A fitted model's guesses for real and hypothetical materials (not first-principles results)

Task: estimate the ML-r²SCAN result for crystalline HfTaN2 on a-Al2O3 (remark: a learned potential made the glass).
Answer: work of separation with slabs frozen at the interface geometry 1.06 J m⁻²

Task: estimate the ML-r²SCAN result for Re3Cd on a-ZrO2 (remark: a learned potential made the glass).
Answer: work of separation with slabs frozen at the interface geometry 0.97 J m⁻²

Q: What does ML-r²SCAN give for crystalline Hf3MoN4 on amorphous HfSiO4 with 2 O/nm² between them (remark: a learned potential made the glass)?
A: The work of separation with slabs frozen at the interface geometry is 3.25 J m⁻².

Task: estimate the ML-r²SCAN result for Zr3Mo on amorphous ZrO2 (remark: a learned potential made the glass).
Answer: work of separation with slabs frozen at the interface geometry 3.97 J m⁻²

Task: estimate the ML-r²SCAN result for Ru3Hf on amorphous ZrO2 with 7 O/nm² between them (remark: a learned potential made the glass).
Answer: work of separation with slabs frozen at the interface geometry 3.56 J m⁻²

Task: estimate the ML-r²SCAN result for Ta3Ni on a-HfO2, with 4.5 O/nm² at the interface (remark: a learned potential made the glass).
Answer: work of separation with slabs frozen at the interface geometry 3.38 J m⁻²

Q: What does ML-r²SCAN give for PtHf on a-ZrO2 (remark: a learned potential made the glass)?
A: The work of separation with slabs frozen at the interface geometry is 3.76 J m⁻².

Q: What does ML-r²SCAN give for V3Ir on amorphous ZrO2 (remark: a learned potential made the glass)?
A: The work of separation with slabs frozen at the interface geometry is 3.48 J m⁻².

Q: What does ML-r²SCAN give for crystalline MoAlC2 on amorphous SiO2 (remark: a learned potential made the glass)?
A: The work of separation with slabs frozen at the interface geometry is 1.29 J m⁻².

Q: What does ML-r²SCAN give for crystalline RePt on a-HfO2, with 7 O/nm² at the interface (remark: a learned potential made the glass)?
A: The work of separation with slabs frozen at the interface geometry is 2.11 J m⁻².

Task: estimate the ML-r²SCAN result for PbOs on a-HfO2 (remark: a learned potential made the glass).
Answer: work of separation with slabs frozen at the interface geometry 0.21 J m⁻²

Task: estimate the ML-r²SCAN result for TlPt on a-Al2O3 (remark: a learned potential made the glass).
Answer: work of separation with slabs frozen at the interface geometry 0.37 J m⁻²

Task: estimate the ML-r²SCAN result for Lu3Ga on amorphous SiO2 (remark: a learned potential made the glass).
Answer: work of separation with slabs frozen at the interface geometry 3.11 J m⁻²

Q: What does ML-r²SCAN give for crystalline Zr3Hf on a-ZrO2 (remark: a learned potential made the glass)?
A: The work of separation with slabs frozen at the interface geometry is 4.42 J m⁻².

Q: What does ML-r²SCAN give for FeMg on amorphous ZrO2 (remark: a learned potential made the glass)?
A: The work of separation with slabs frozen at the interface geometry is 1.96 J m⁻².

Q: What does ML-r²SCAN give for Zr3Lu on amorphous ZrO2 (remark: a learned potential made the glass)?
A: The work of separation with slabs frozen at the interface geometry is 4.31 J m⁻².